Estimates, from a fitted model

Columns: ML-estimated band gap [electron volts]; ML-estimated shear modulus G [GPa]; ML-estimated Debye θ [kelvin]
Cs3Bi1.78Sb0.22Br9: 2.55, 7.1, 120
Cs<sub>3</sub>Se<sub>11</sub>V<sub>2</sub>: 1.25, 7.2, 140
CrKNaO<sub>4</sub>: 2.63, 16, 330
Dy<sub>2</sub>SiTe<sub>0.94</sub>Ru<sub>0.06</sub>O<sub>4</sub>: 2.32, 52, 340
Mg1.8S0.2Ge: 0.88, 36, 400
Bi<sub>2</sub>Br<sub>3</sub>Cu<sub>4</sub>: 1.13, 11, 140
As<sub>4</sub>Ba<sub>4</sub>Cd<sub>3</sub>LiSb: 0.68, 26, 220
Cd(In15S23)2: 2.21, 22, 240
Tl<sub>6</sub>SeI<sub>3.6</sub>Br<sub>0.4</sub>: 1.89, 7.4, 99
Al<sub>2</sub>CoSe<sub>6</sub>Sn: 1.43, 19, 230
AgSnAsS4: 1.83, 15, 200
Si<sub>0.79</sub>Sn<sub>0.21</sub>: 0.79, 50, 430
Rb<sub>0.01</sub>Cs<sub>0.99</sub>H: 4.27, 6.6, 140
BaIn2Se3.5Te0.5: 2.19, 16, 180
NbO<sub>0.89</sub>N<sub>0.8</sub>Cl<sub>0.2</sub>: 1.61, 80, 450
ZnGa<sub>0.4</sub>Bi<sub>0.6</sub>O<sub>2</sub>: 2.43, 39, 310
La1.84Eu0.16MnNiO6: 1.40, 68, 410
Sr<sub>2</sub>RhNb<sub>0.95</sub>Ta<sub>0.05</sub>O<sub>6</sub>: 1.98, 77, 440
AuGeNaS<sub>3</sub> [P2<sub>1</sub>/c]: 2.47, 11, 180
Al<sub>4</sub>Ga<sub>3</sub>O<sub>12</sub>Y: 6.26, 110, 710
K<sub>1.75</sub>Rb<sub>0.25</sub>CdBr<sub>4</sub>: 4.16, 7.0, 140
AgAl0.7Ga0.3Te2: 1.85, 17, 180
Fe2HgF4: 3.16, 23, 260
Au<sub>2</sub>CuGeS<sub>4</sub> [I-4]: 1.13, 20, 200